* Zr4Au2In5 [P2/m]: ML-r2SCAN meta-GGA Young's modulus 132 GPa
* NiY2O4 [Fd-3m]: ML-r2SCAN+rVV10 Young's modulus 139 GPa
* La4ZrP5 [I4]: ML-r2SCAN+rVV10 Young's modulus 128 GPa
* Y2Te3O8 [C2/c]: ML-r2SCAN meta-GGA Young's modulus 78 GPa